Surrogate-model predictions

Calculations on La on Zr's site next to Sn on Zr's site in monoclinic ZrO2 (P21/c) with ML-predicted DFT-HSE06 yield a pair binding energy (positive means attraction) for n-type limit, E$_{F}$ = E$_{c}$ of -0.17 eV.
With estimated DFT-HSE06, we obtain for Ge on Si's site next to a vacancy of Si in 3C-SiC (F-43m) a pair binding energy (positive means attraction) for Ge$_{Si}^{0}$ + V$_{Si}^{+}$ -> (Ge$_{Si}$-V$_{Si}$)$^{+}$ of -0.03 eV.
Calculations on a Pd substitutional next to a Pd substitutional in Si with ML-DFT-HSE06 yield a pair binding energy (positive means attraction) for Pd$_{Si}^{+}$ + Pd$_{Si}^{+}$ -> (Pd$_{Si}$-Pd$_{Si}$)$^{2+}$ of 0.89 eV.
Calculations on Si on Hf's site next to interstitial Co in monoclinic HfO2 (P21/c) with ML-estimated DFT-HSE06 yield a pair binding energy (positive means attraction) for neutral defects of 1.24 eV.
Calculations on Lu substituting for Al next to Si substituting for Al in AlN with ML-DFT-HSE06 yield a pair binding energy (positive means attraction) for Lu$_{Al}^{0}$ + Si$_{Al}^{+}$ -> (Lu$_{Al}$-Si$_{Al}$)$^{+}$ of 0.09 eV.
Calculations on Mn on Ga's site next to Sb on Ga's site in wurtzite GaN (P63mc) with ML-predicted DFT-HSE06 yield a pair binding energy (positive means attraction) for n-type limit, E$_{F}$ = E$_{c}$ of 0.96 eV.